At the ML-r2SCAN meta-GGA level, the Ti-Ca-Ag compound Ti₂CaAg (#123) shows an elastic constant (C33) of 87 GPa.
At the ML-r2SCAN meta-GGA level, the Eu-Ho-Ga-Pd compound Eu₅Ho₄GaPd₃ (#162) shows an elastic constant (C33) of 61 GPa.
According to ML-r2SCAN+U, As4 Eu1 O16 Y3 (#68) has an elastic constant (C33) of 283 GPa.
At the ML-r2SCAN+U level, BaMn4O6 (Pmm2) shows an elastic constant (C33) of 181 GPa.